Estimates for ideal, clean interfaces

At the ML-predicted r2SCAN+rVV10 level, Cu(111) bonded to YF₃(111) (remark: this method failed a lab check: a work of adhesion's change between two substrates) shows a work of separation (WoS) of 0.53 J/m².
At the ML-predicted r2SCAN+rVV10 level, W(110) (Im-3m)/TiSb₂(110) (I4/mcm) shows a work of interfacial separation of 3.53 J/m².
At the ML-predicted r2SCAN+rVV10 level, Ca(001) bonded to La₂O₃(0001) (remark: this method failed a lab check: a work of adhesion's change between two substrates) shows a work of separation (WoS) of 1.07 J/m².
At the ML-predicted r2SCAN+rVV10 level, Al(001) on CeO2(111) (fluorite structure) (remark: this method failed a lab check: a work of adhesion's change between two substrates) shows a work of separation (WoS) of 1.82 J/m².
At the ML-predicted r2SCAN+rVV10 level, MnPt(001) (P4/mmm)/MnTe(10-10) (P6₃/mmc) (remark: this method failed a lab check: work of separation) shows a work of interfacial separation of 1.55 J/m².
According to ML-predicted r2SCAN+rVV10, Ho(10-10) (P6₃/mmc)/HfRu(100) (Pm-3m) has a work of interfacial separation of 4.25 J/m².
According to ML-predicted r2SCAN+rVV10, BaO₂(001) (I4/mmm)/Ga₂AsP(100) (P-4m2) [zincblende (110)] has a work of interfacial separation of 0.49 J/m².
According to ML-predicted r2SCAN+rVV10, CuS₂(100) (Pa-3)/YGe₃(010) (Cmcm) has a work of interfacial separation of 2.44 J/m².